According to ML-RPBE, MoOs2Ir2(01-18) surface [R-3m] has an E_ads(O) from RPBE of -0.35 eV.
According to ML-DFT-r2SCAN, the (310) surface of Hf2Al2GeS3 [P2/c] has a r²SCAN adsorption energy of H of -0.36 eV.
According to an ML model of the study of adsorption in HSE06+D4 (starting from r2SCAN's structures), Ba2Mg3V3Si3O20(010) surface [P2/c] has a HSE06-D4 adsorption energy of N2 of 0.97 eV.
According to an ML model of the study of adsorption in HSE06 (starting from r2SCAN+rVV10's structures), the (010) surface of Hf2ScTiAl16 [Cm] has a HSE06 adsorption energy of O of -2.02 eV.
According to an ML model of the study of adsorption in HSE06 (starting from r2SCAN's structures), the (110) surface plane of lead(II) selenide (PbSe) [Fm-3m] has an E_ads of H2O (HSE06) of -0.22 eV.
According to ML-RPBE, Sc2In3Mn(10-14) surface [R-3m] has an E_ads(O) from RPBE of -1.88 eV.
At the ML-RPBE level, the (100) surface plane of samarium vanadate (SmVO4) [I41/amd] shows an E_ads(H) from RPBE of 0.22 eV.
According to ML-RPBE, the (-212) surface of Sr2Ca3V6Sb9O34 [P-1] has an E_ads(H) from RPBE of -0.58 eV.
At the ML model of the study of adsorption in HSE06 (starting from r2SCAN's structures) level, La10S19(001) surface [P42/n] shows an E_ads of COOH (HSE06) of 0.06 eV.
According to ML-DFT-r2SCAN, the (100) surface plane of titanium monophosphide (TiP) [Fm-3m] has a r²SCAN adsorption energy of Cl of -1.03 eV.
At the ML model of the study of adsorption in HSE06+D4 (starting from r2SCAN's structures) level, ordered HfMg1.2Zn0.8Si2(001) surface [Pmm2] shows an O adsorption energy (HSE06+D4) of -0.76 eV.
According to ML-DFT-r2SCAN, Ca3HfAs2Se2(10-116) surface [R-3m] has a r²SCAN adsorption energy of H of 0.49 eV.
According to ML-RPBE, HfZnSi2(111) surface [C2/m] has an OH adsorption energy (RPBE) of -1.01 eV.
At the ML model of the study of adsorption in HSE06 (starting from r2SCAN's structures) level, ZnNiGeO4(210) surface [P4122] shows an E_ads of OH (HSE06) of 0.57 eV.
According to ML-RPBE, Sr2ZnAl(100) surface [P21/m] has an E_ads(H) from RPBE of -0.46 eV.
According to ML-RPBE, TbHf4Ge(110) surface [Cmmm] has an E_ads(S) from RPBE of -3.33 eV.
According to ML-RPBE, Pt6GaSi(112) surface [P4/mmm] has an E_ads(O) from RPBE of 0.77 eV.
At the ML model of the study of adsorption in HSE06+D4 (starting from r2SCAN's structures) level, Cs2Sr2Se3(010) surface [C2/c] shows a S adsorption energy (HSE06+D4) of -0.44 eV.
According to ML-RPBE, Co2Si3Te3(10-11) surface [R-3] has an E_ads(C) from RPBE of 3.30 eV.
At the ML model of the study of adsorption in HSE06+D4 (starting from r2SCAN's structures) level, the (01-11) surface of Y2InTe4 [P3m1] shows a HSE06-D4 adsorption energy of OH of -0.86 eV.
At the ML-RPBE level, Cr5Ge2O6(10-10) surface [P-31m] shows an E_ads(H) from RPBE of -0.14 eV.
According to ML-BEEF-vdW, on RPBE's structures, Y3Ga3Si(110) surface [Imm2] has an adsorption energy ΔE_H calculated with the BEEF-vdW functional of -0.44 eV.
According to ML-DFT-r2SCAN, Sr20Ga11(102) surface [Amm2] has a r²SCAN adsorption energy of S of -3.36 eV.
According to ML-DFT-r2SCAN, Na2UTiO6(112) surface [P42/m] has a r²SCAN adsorption energy of H of -0.60 eV.
According to ML-RPBE, Mg4SnB2(001) surface [Amm2] has an E_ads(S) from RPBE of -1.74 eV.
At the ML model of the study of adsorption in HSE06+D4 (starting from r2SCAN's structures) level, ordered Ba0.5Ca0.5N2(010) surface [C2] shows a HSE06-D4 adsorption energy of CO of -0.91 eV.
According to ML-RPBE, SrY3Se4(010) surface [Cmmm] has an E_ads(N) from RPBE of 0.60 eV.
According to ML-RPBE, FeTaTe(100) surface [P4/nmm] has an E_ads(H) from RPBE of -0.46 eV.
According to ML-DFT-r2SCAN, Ba2Pt6GaP(10-11) surface [R-3m] has a r²SCAN adsorption energy of C of 2.51 eV.
According to ML-DFT-r2SCAN, Y4Pd15Sb(105) surface [P4/mmm] has a CO adsorption energy (r2SCAN) of -2.02 eV.
According to ML-RPBE, GdAg6Ge2Pt8Au(010) surface [Cmcm] has an E_ads(H) from RPBE of -0.16 eV.
According to ML-DFT-r2SCAN, HfRuRhGe(101) surface [I-4m2] has a NH3 adsorption energy (r2SCAN) of -1.14 eV.